Properties predicted by machine learning for materials that may not exist (not calculations):

BaZnRuGe2 [I-4m2]
functional: ML-r2SCAN
second-order elastic constant C66: 32.2 GPa

MgHfPt2 [P1]
functional: ML-r2SCAN
second-order elastic constant C66: 67.1 GPa

CuAuBiSe3 [P21/m]
functional: ML-r2SCAN
second-order elastic constant C66: 14.2 GPa

MnFeGe2 [Amm2]
functional: ML-r2SCAN
second-order elastic constant C66: 83.3 GPa

Ag2SnSI2 [Cmc21]
functional: ML-r²SCAN+rVV10 and r²SCAN
second-order elastic constant C66: 7.5 GPa

Ca2Pd4ZnSn3 [P-4m2]
functional: ML-r2SCAN
second-order elastic constant C66: 8.8 GPa

La2IrC [Immm]
functional: ML-r²SCAN+rVV10
second-order elastic constant C66: 19.2 GPa

Ba2MnTe3 [Pnma]
functional: ML-r²SCAN+rVV10
second-order elastic constant C66: 21.7 GPa

YPd4Li2 [I4/mmm]
functional: ML-r2SCAN
second-order elastic constant C66: 49.5 GPa

GaSc3Po6 [P21/m]
functional: ML-r2SCAN
second-order elastic constant C66: 19.0 GPa

NbPd6Te [P4/mmm]
functional: ML-r2SCAN
second-order elastic constant C66: 62.9 GPa

C4H2N4S4 [C2/c]
functional: ML-r²SCAN+rVV10
second-order elastic constant C66: 9.4 GPa

double perovskite MgLa2HfO6
functional: ML-r2SCAN
second-order elastic constant C66: 80.4 GPa

Ti4AuSi4 [C2/m]
functional: ML-r2SCAN
second-order elastic constant C66: 95.9 GPa

Ba2TmZr3Al2N2 [Imm2]
functional: ML-r²SCAN+rVV10
second-order elastic constant C66: 54.1 GPa

PdMnIn2O6 [P21/c]
functional: ML-r²SCAN+U
second-order elastic constant C66: 73.1 GPa

Mo2Ru5SiB2 [P4/mbm]
functional: ML-r2SCAN
second-order elastic constant C66: 180.1 GPa

CsCuO4 [P212121]
functional: ML-r²SCAN+rVV10 and r²SCAN
second-order elastic constant C66: 9.3 GPa

ZrV2Rh3 [P4/mmm]
functional: ML-r2SCAN
second-order elastic constant C66: 57.9 GPa

B5PdAg4 [P4/mmm]
functional: ML-r2SCAN
second-order elastic constant C66: 52.3 GPa

Ba30Mg5Ni2Au3 [I4/mmm]
functional: ML-r2SCAN
second-order elastic constant C66: 7.3 GPa

Mn5Ga2Al [I4/mmm]
functional: ML-r2SCAN
second-order elastic constant C66: 82.1 GPa

Ca2Re2Ge2P [Cmcm]
functional: ML-r2SCAN
second-order elastic constant C66: 57.9 GPa

SrScC [I4/mmm]
functional: ML-r²SCAN+rVV10
second-order elastic constant C66: 43.9 GPa

Zr2Pd9Au [P4/mmm]
functional: ML-r2SCAN
second-order elastic constant C66: 92.5 GPa

YTl3S6 [P21/m]
functional: ML-r2SCAN
second-order elastic constant C66: 19.3 GPa

Sr2CuN2 [I4/mmm]
functional: ML-r2SCAN
second-order elastic constant C66: 46.1 GPa

Zn8GeSi7Sb4As12 [P1]
functional: ML-r2SCAN
second-order elastic constant C66: 49.9 GPa

Mg4Ni3Zn [P4/mmm]
functional: ML-r2SCAN
second-order elastic constant C66: 63.0 GPa

CoCr4As2O10 [P21/c]
functional: ML-r²SCAN+U
second-order elastic constant C66: 81.4 GPa

Sr2Ti3 [Immm]
functional: ML-r2SCAN
second-order elastic constant C66: 20.7 GPa

LaPd6Li2 [I4mm]
functional: ML-r2SCAN
second-order elastic constant C66: 41.7 GPa